Machine-learning estimates, not calculations

cubic YAg(100) grown on cubic HoS(100) | surrogate r²SCAN+rVV10 | work of separation (WoS) 1.54 J m⁻²
orthorhombic YF3(010) grown on cubic Cu3TaS4(110) | surrogate r²SCAN+rVV10 | work of separation (WoS) 0.37 J m⁻²
cubic Mo3Ge(111) grown on hexagonal BaTiSi3O9(0001) | surrogate r²SCAN+rVV10 (remark: this method failed a lab check: work of separation) | work of separation (WoS) 2.07 J m⁻²
orthorhombic In4Te3(010) grown on cubic GaSb(110) | surrogate r²SCAN+rVV10 | work of separation (WoS) 0.47 J m⁻²
orthorhombic Hf3AlN(001) grown on trigonal MgBr2(0001) | surrogate r²SCAN+rVV10 (remark: this method failed a lab check: work of separation) | work of separation (WoS) 0.44 J m⁻²
orthorhombic ScGe2(021) grown on hexagonal NiSb(10-11) | surrogate r²SCAN+rVV10 | work of separation (WoS) 2.28 J m⁻²
cubic Nb3Sn(111) grown on cubic Rh(100) | surrogate r²SCAN+rVV10 | work of separation (WoS) 5 J m⁻²
orthorhombic SrCaSi(001) grown on cubic SrO(100) | surrogate r²SCAN+rVV10 | work of separation (WoS) 0.6 J m⁻²
tetragonal CuInS2(101) grown on rhombohedral B6As(01-12) | surrogate r²SCAN+rVV10 | work of separation (WoS) 2.08 J m⁻²
hexagonal LaGa2(0001) grown on hexagonal MnAs(10-10) | surrogate r²SCAN+rVV10 | work of separation (WoS) 2.01 J m⁻²
P4/mmm BaNb7O9(001) on Fm-3m PbSe(110) | surrogate r²SCAN+rVV10 (remark: this method failed a lab check: work of separation) | work of separation (WoS) 0.82 J m⁻²
hexagonal YSi2(11-20) grown on hexagonal Ni3N(0001) | surrogate r²SCAN+rVV10 | work of separation (WoS) 3.59 J m⁻²
cubic ScB12(110) grown on cubic Sc3InN(110) | surrogate r²SCAN+rVV10 | work of separation (WoS) 3.54 J m⁻²
orthorhombic SrCaGe(001) grown on rhombohedral NaInSe2(01-12) | surrogate r²SCAN+rVV10 | work of separation (WoS) 1.02 J m⁻²
rhombohedral ScCl3(0001) grown on cubic CsH(100) | surrogate r²SCAN+rVV10 | work of separation (WoS) 0.22 J m⁻²
tetragonal V5Si3(101) grown on tetragonal V3S(101) | surrogate r²SCAN+rVV10 | work of separation (WoS) 4.73 J m⁻²
monoclinic NbAs2(10-1) grown on tetragonal La2BiO2(103) | surrogate r²SCAN+rVV10 | work of separation (WoS) 1 J m⁻²
cubic HoTe(100) grown on hexagonal MgMoN2(10-12) | surrogate r²SCAN+rVV10 (remark: this method failed a lab check: work of separation) | work of separation (WoS) 1.5 J m⁻²
Re(0001) on Ta2C(0001) (anti-CdI2 structure) | surrogate r²SCAN+rVV10 (remark: this method has passed no lab check, and failed one on pairs that react) | interfacial cleavage energy 5.77 J m⁻²
cubic Pd(110) grown on tetragonal Cu2S(102) | surrogate r²SCAN+rVV10 (remark: this method failed a lab check: work of separation) | work of separation (WoS) 2.46 J m⁻²
orthorhombic TiB(001) grown on cubic Pt(110) | surrogate r²SCAN+rVV10 | work of separation (WoS) 5.51 J m⁻²
orthorhombic LaInO3(100) grown on rhombohedral CaCN2(11-20) | surrogate r²SCAN+rVV10 | work of separation (WoS) 1.27 J m⁻²
cubic Au(111) grown on tetragonal SrO2(001) | surrogate r²SCAN+rVV10 (remark: this method failed a lab check: work of separation) | work of separation (WoS) 0.68 J m⁻²
I4/mmm Sr2ZnN2(001) on Pbam Pb3O4(100) | surrogate r²SCAN+rVV10 | work of separation (WoS) 0.99 J m⁻²
tetragonal ZrS(001) grown on tetragonal FePt(101) | surrogate r²SCAN+rVV10 | work of separation (WoS) 1.46 J m⁻²
R-3m Pt3Te4(0001) on Fm-3m BaSe(100) | surrogate r²SCAN+rVV10 (remark: this method failed a lab check: work of separation) | work of separation (WoS) 0.44 J m⁻²
cubic LaMg(110) grown on monoclinic ZrO2(110) | surrogate r²SCAN+rVV10 (remark: this method failed a lab check: work of separation) | work of separation (WoS) 1.53 J m⁻²
cubic LaZn(110) grown on cubic Mo3Ga(100) | surrogate r²SCAN+rVV10 | work of separation (WoS) 3.14 J m⁻²
monoclinic ZrTe3(001) grown on tetragonal W2B(001) | surrogate r²SCAN+rVV10 | work of separation (WoS) 2.45 J m⁻²
cubic YPd3(111) grown on cubic InTe(111) | surrogate r²SCAN+rVV10 | work of separation (WoS) 2.06 J m⁻²
tetragonal Zr5Te4(100) grown on cubic Au(111) | surrogate r²SCAN+rVV10 | work of separation (WoS) 1.45 J m⁻²
tetragonal Ba2ZrS4(001) grown on orthorhombic Ca2Ge(001) | surrogate r²SCAN+rVV10 | work of separation (WoS) 0.88 J m⁻²